Machine-learning estimates, not calculations

According to ML-predicted r2SCAN, interstitial Cd atoms, q = 0 in monoclinic ZrO2 has a migration energy of 2.15 eV.

According to ML-estimated r2SCAN, Zr_i in charge state +2 in InP (zinc-blende) has a migration energy of 1.44 eV.

At the estimated r2SCAN level, interstitial S diffusion in CdTe (F-43m) (zinc-blende, charge 0) shows a kinetic barrier to long-range diffusion of 0.59 eV.

According to estimated r2SCAN, F_Ru + V_Ru complex in hcp Ru has an energy barrier for diffusion (excluding formation) of 1.54 eV.

At the ML-predicted HSE06 level, the F_Si–V_Si complex [+1] in SiC (3C) shows an activation energy for migration of 7.45 eV.

According to ML-estimated r2SCAN, C on the O site paired with a O vacancy in charge state 0 in bixbyite Sc2O3 has an activation energy for migration of 2.06 eV.

According to ML-r2SCAN, interstitial Hf diffusion in Si3N4 (P63/m) (β-phase, charge +4) has a migration energy of 0.71 eV.

According to surrogate HSE06, Zr migration by the interstitial mechanism in Si (Fd-3m) (diamond-cubic, charge +2) has a rate-limiting migration barrier of 1.9 eV.

At the ML-r2SCAN level, N migration by the interstitial mechanism in GeO2 (P42/mnm) (rutile, charge +3) shows a kinetic barrier to long-range diffusion of 1.09 eV.

According to ML-estimated r2SCAN, interstitial Re diffusion in WSe2 (P63/mmc) (bulk 2H, charge +1) has an activation energy for migration of 1.52 eV.

According to ML-predicted r2SCAN, interstitial N diffusion in Ga2O3 (C2/m) (β-phase, charge -3) has a diffusion barrier of 1.47 eV.

According to estimated HSE06, the Sn interstitial carrying total charge 0 in TiO2 (anatase) has a rate-limiting migration barrier of 1.02 eV.